Surrogate-model predictions

ZrO2 (P21/c), interstitial Ge [-2], monoclinic / surrogate r2SCAN / long-range migration barrier: 1.9 eV